Ba₀.₇₅Ca₀.₂₅Er₂Ge₃O₁₀ displays an ML-estimated static dielectric constant of 9.2.

Ca₂YbNbS₆ displays an ML-estimated highest optical phonon frequency of 374 cm^-1.

Cs4Ag3Sb9Te17 displays an ML-estimated band gap of 0.73 electron volts.

Zn₁.₆₇Cu₀.₃₃AsHO₅ displays an ML-estimated highest optical phonon frequency of 1932 cm^-1.

Pb₀.₉Ge₀.₁Br₂ displays an ML-estimated band gap of 3.35 electron volts.

RbNa3Cu4F12 displays an ML-estimated highest optical phonon frequency of 605 cm^-1.

CaMg₀.₈Cu₀.₂GeO₄ displays an ML-estimated band gap of 4.19 electron volts.

CsNbS2 displays an ML-estimated atomic volume Ω of 23.7 Å³ per atom.

Nb₀.₆₉₆Ta₀.₁₇₄O₂ displays an ML-estimated band gap of 2.49 electron volts.

YZrTaO₆ displays an ML-estimated atomic volume Ω of 12.34 Å³ per atom.

Pb₀.₉₂Ag₀.₀₈Se (Fm3̄m) displays an ML-estimated thermal conductivity κ of 0.52 W/(m K).

Yb₂Ge₂S displays an ML-estimated highest optical phonon frequency of 260 cm^-1.

AlSb₀.₉₉P₀.₀₁ displays an ML-estimated band gap of 1.68 electron volts.

Hf₃GeC₂ (space group P6₃/mmc) displays an ML-estimated nanoindentation hardness of 5.1 gigapascals.

Fe₃SnS₄ displays an ML-estimated formation enthalpy of -0.52 eV atom⁻¹.

Rb₂TiH₆ displays an ML-estimated band gap of 5.40 electron volts.